Task: estimate the ML-r²SCAN result for the Fe-Pd compound Fe<sub>4</sub>Pd<sub>13</sub> (C2/m).
Answer: least unscreened plasma energy over polarisations 4.14 eV

Q: What does ML-r²SCAN give for S<sub>3</sub>Pd<sub>4</sub>P<sub>4</sub> (Immm)?
A: The least unscreened plasma energy over polarisations is 1.96 eV.

Task: estimate the ML-r2SCAN+rVV10 result for scandium nitride (Sc<sub>4</sub>N<sub>3</sub>) (R-3m).
Answer: least unscreened plasma energy over polarisations 1.28 eV

Task: estimate the ML-r²SCAN result for Au14InAl (Amm2).
Answer: least unscreened plasma energy over polarisations 6.38 eV